# A fitted model's guesses (not first-principles results)

When BiHo3Te6 (Pmc21) is calculated with ML-r²SCAN+rVV10, the K0 is 47.5 GPa.